Rough figures, taken from calculations and perturbed at random

| compound | symmetry | system | functional | remark | result |
|---|---|---|---|---|---|
| 4H-SiC | - | nearest-neighbor pair of O substituting for C and an As atom occupying a Si site | approximate HSE06 | - | +2/+1 charge-state transition energy above the VBM 0.43 eV |
| Hf0.5Zr0.5O2 in hafnia's polar orthorhombic form, with Hf and Zr in alternate (001) planes | - | Al substituting for Zr next to Ti substituting for Hf | approximate HSE06 | - | location of ε(0/-1) above the valence band edge 0.92 eV |
| corundum (Al2O3) | - | N_O-Zr_Al complex | approximate HSE06 | - | position of the -1/-2 level above the VBM 8.4 eV |
| ZB GaAs | - | Be_Ga substitution paired with an O atom occupying an As site | approximate HSE06 | the host may rearrange around Be_Ga–O_As(-2) | ε(0/-2) referenced to the valence band edge 1.05 eV |
| beta-Si3N4 | P63/m | Ge substituting for Si paired with an empty N lattice site at nearest-neighbour distance | approximate HSE06 | - | position of the -1/-2 level above the VBM 4.94 eV |
| monoclinic HfO2 | - | N substituting for O paired with Sc on the Hf site | approximate HSE06 | - | transition level above valence band (+1/-2) 1.79 eV |
| zircon, ZrSiO4 | - | nearest-neighbour pair of an extra H atom between lattice sites and a single Zr vacancy | approximate HSE06 | - | transition level for -1/-3 relative to the VBM 1.52 eV |
| hexagonal GaN | - | Si atom occupying a Ga site paired with a V_N vacancy | approximate HSE06 | Si_Ga–v_N(+4) may not be converged | thermodynamic +4/+2 level above the valence band 0.21 eV |
| wurtzite AlN | - | O_N-H_i pair | approximate HSE06 | at or just beyond a band edge in HSE06 | 0/-2 ionization level above the VBM 5.12 eV |
| low quartz (SiO2) | - | first-neighbour pair formed by a single B atom replacing Si and a single B atom replacing Si | approximate HSE06 | the host may rearrange around B_Si–B_Si(0) | transition level above valence band (0/-1) 3.53 eV |
| monoclinic ZrO2 | - | Sr-on-Zr substitution paired with Sr substituting for Zr at nearest-neighbour distance | approximate HSE06 | the host may rearrange around Sr_Zr–Sr_Zr(-2) | transition level above valence band (-2/-4) 1.97 eV |